Machine-learning estimates, not calculations

estimated HSE06 predicts that the 1NN complex of Li substituting for In with Sb on the In sublattice in bixbyite In2O3 has a charge-neutral pair binding energy of 4.69 eV.
estimated HSE06 predicts that the nearest-neighbour configuration of the Zn_Zr substitutional defect and Sr substituting for Hf in Hf0.5Zr0.5O2 in hafnia's polar orthorhombic form, with Hf and Zr in alternate (001) planes has a binding energy (attraction positive) for Sr_Hf(0) + Zn_Zr(-1) → Sr_Hf–Zn_Zr(-1) of 1.24 eV.
surrogate HSE06 predicts that Mg replacing a Ga atom paired with an extra, interstitial F atom in zinc-blende GaAs has a binding energy of the complex formed via Mg_Ga(-1) + F_i(-1) → Mg_Ga–F_i(-2) of 0.01 eV.
ML-HSE06 predicts that a nickel interstitial beside aluminum substituting for silicon in hafnon (HfSiO4) has a defect-pair binding energy for Al_Si(-1) + Ni_i(+1) → Al_Si–Ni_i(0) of 0.7 eV.
ML-predicted HSE06 predicts that a nearest-neighbor pair of a scandium atom occupying a gallium site and beryllium on the gallium site in zinc-blende GaSb has a neutral binding energy of 0.04 eV.
surrogate HSE06 gives Sn on In's site next to interstitial K in zinc-blende InP (F-43m) a complex binding energy with E_F at mid-gap of -0.3 eV.
ML-predicted HSE06 predicts that the P_C-Se_Si pair in 3C-SiC (F-43m) has a binding energy (positive if they attract) (between neutral defects) of 0.51 eV.
estimated HSE06 gives substitutional Al on the Y site directly beside an interstitial C atom in cubic Y2O3 (Ia-3) a defect-pair binding energy for Al_Y(0) + C_i(+4) → Al_Y–C_i(+4) of 1.73 eV.
ML-predicted HSE06 predicts that the Be_Hf-N_i complex in monoclinic HfO2 (P21/c) has an equilibrium binding energy at the conduction band's bottom of -0.75 eV.
estimated HSE06 predicts that indium substituting for zirconium paired with lanthanum at a zirconium site in monoclinic ZrO2 (P21/c) has a binding energy for In_Zr(0) + La_Zr(0) → In_Zr–La_Zr(0) of 1.27 eV.
estimated HSE06 predicts that the Ge_Zn-Na_Zn complex in sphalerite ZnSe has an equilibrium binding energy at the valence band's top of 0.85 eV.
ML-estimated HSE06 predicts that Cd replacing a Ga atom next to a F atom at an interstitial site in zinc-blende GaP has a E_B (neutral) of 1.04 eV.
estimated HSE06 gives Ti in place of one C atom next to interstitial Cu in cubic diamond (C) a complex binding energy, Ti_C(0) + Cu_i(+1) → Ti_C–Cu_i(+1) of 0.79 eV.
estimated HSE06 predicts that the first-neighbour pair formed by an interstitial Co atom and substitutional N on the O site in β-Ga2O3 (C2/m) has a pair binding energy (N_O(-1) + Co_i(+1) → N_O–Co_i(0)) of 0.68 eV.
ML-predicted HSE06 predicts that P substituting for Ge beside Ga substituting for Ge in quartz-type GeO2 has a binding energy evaluated at the host's own trapped hole's level of -0.01 eV.
ML-estimated HSE06 predicts that Sr on Al's site next to interstitial Na in α-Al2O3 has a binding energy evaluated at the valence band's top of -0.17 eV.
surrogate HSE06 predicts that a complex of Se substituting for Te and a vacant Te site in zinc-blende CdTe has a binding energy (positive if they attract) (between neutral defects) of 0.16 eV.
ML-estimated HSE06 gives substitutional Pd on the Si site as a nearest neighbour of a single N interstitial in silicon a complex binding energy with E_F at the conduction band's bottom of 1.22 eV.
ML-HSE06 gives a single O atom replacing N and Te substituting for N side by side in wurtzite AlN a Fermi-level-dependent binding energy at mid-gap of -0.27 eV.
ML-predicted HSE06 gives Y on Mo's site next to Zr on Mo's site in 2H-MoS2 (P63/mmc) a binding energy with pair and constituents neutral of 0.13 eV.
estimated HSE06 gives Mg occupying one Sn site with a single Mg atom replacing Sn as its nearest neighbour in rutile SnO2 a stabilization energy of the pair in Mg_Sn(-1) + Mg_Sn(0) → Mg_Sn–Mg_Sn(-1) of 1.54 eV.
estimated HSE06 predicts that a complex of an interstitial Ga atom and Li at an interstitial site at nearest-neighbour separation in wurtzite GaN (P63mc) has a defect-pair binding energy for Ga_i(+3) + Li_i(+1) → Ga_i–Li_i(+4) of -1.02 eV.
surrogate HSE06 gives La at a site normally held by Si and a single Ge atom replacing Si side by side in β-Si3N4 a binding energy of the complex formed via Ge_Si(0) + La_Si(+1) → Ge_Si–La_Si(+1) of 0.21 eV.
ML-HSE06 gives the F_O-C_i complex in anatase (TiO2) a binding energy for all-neutral constituents of 0.4 eV.